A fitted model's guesses for real and hypothetical materials (not first-principles results):

## Ba10(AsO4)6S (P-3)
ML-r2SCAN results
K_0: 59 GPa